Machine-learning estimates, not calculations

surrogate r2SCAN+rVV10 run on Tl(0001) on top of B-terminated ScB₂(112̄1) (remark: this method has passed no lab check, and failed one on pairs that react) finished: work of separation = 1.44 J/m²
surrogate r2SCAN+rVV10 run on C2/m Nb6C5(021) on Fm-3m CsF(100) (remark: this method failed a lab check: work of separation) finished: work of separation = 0.91 J/m²
surrogate r2SCAN+rVV10 run on CrI₃(0001)/SrMg₂Sb₂(0001) stack finished: work of separation = 0.3 J/m²
surrogate r2SCAN+rVV10 run on Co(0001) on top of TaN-terminated Ta₂N(101̄1) (remark: this method has passed no lab check, and failed one on pairs that react) finished: work of separation = 3.18 J/m²
surrogate r2SCAN+rVV10 run on ScPd₃(111)/YCo₅(0001) stack finished: work of separation = 3.79 J/m²
surrogate r2SCAN+rVV10 run on P63/mcm Ta5N6(0001) on P6322 BaAl2O4(0001) (remark: this method failed a lab check: work of separation) finished: work of separation = 4 J/m²
surrogate r2SCAN+rVV10 run on Pm-3m LaCd(100) on I41md TaP(001) finished: work of separation = 2.94 J/m²
surrogate r2SCAN+rVV10 run on Hf(0001) on top of Ta₂O₅(100) (remark: this method failed a lab check: a work of adhesion's change between two substrates) finished: work of separation = 2.95 J/m²
surrogate r2SCAN+rVV10 run on Ni₂Si(001)/Mo₃B₂(201) stack finished: work of separation = 4.66 J/m²
surrogate r2SCAN+rVV10 run on Cmcm ZrSi(010) on P63/mmc Mg(0001) finished: work of separation = 2 J/m²
surrogate r2SCAN+rVV10 run on V(110) on top of ZnWO₄(010) (remark: this method failed a lab check: a work of adhesion's change between two substrates) finished: work of separation = 2.7 J/m²
surrogate r2SCAN+rVV10 run on LiAlGe(110)/NaRhO₂(101̄4) stack finished: work of separation = 2.05 J/m²
surrogate r2SCAN+rVV10 run on P4/nmm PrOBr(001) on Pm-3m SrTiO3(100) finished: work of separation = 0.4 J/m²
surrogate r2SCAN+rVV10 run on PtGe(001)/ZnGeN₂(010) stack (remark: this method failed a lab check: work of separation) finished: work of separation = 2.2 J/m²
surrogate r2SCAN+rVV10 run on In(101) on top of K-terminated KMgF₃(001) (remark: this method failed a lab check: a work of adhesion's change between two substrates) finished: work of separation = 0.27 J/m²
surrogate r2SCAN+rVV10 run on ScS(100)/CuBSe₂(101) stack (remark: this method failed a lab check: work of separation) finished: work of separation = 0.66 J/m²
surrogate r2SCAN+rVV10 run on LiF(100)/PbSe(100) stack finished: work of separation = 0.3 J/m²
surrogate r2SCAN+rVV10 run on Ti₂O(0001)/Cu₂O(111) stack (remark: this method failed a lab check: work of separation) finished: work of separation = 5.57 J/m²
surrogate r2SCAN+rVV10 run on LaCu₂(101̄1)/hexagonal NbN(101̄2) stack finished: work of separation = 3.37 J/m²
surrogate r2SCAN+rVV10 run on P63/mmc Re(0001) on Immm Li2PdO2(001) (remark: this method failed a lab check: work of separation) finished: work of separation = 1.06 J/m²
surrogate r2SCAN+rVV10 run on Y₂BiO₂(001)/TiRu(110) stack finished: work of separation = 2.68 J/m²
surrogate r2SCAN+rVV10 run on CuAu₃(110)/Er(101̄0) stack finished: work of separation = 3.76 J/m²
surrogate r2SCAN+rVV10 run on Tc(0001)/MoSi₂(001) stack finished: work of separation = 4.4 J/m²
surrogate r2SCAN+rVV10 run on Fd-3m SrPd2(100) on P21/c ZnAs2(100) (remark: this method failed a lab check: work of separation) finished: work of separation = 1.61 J/m²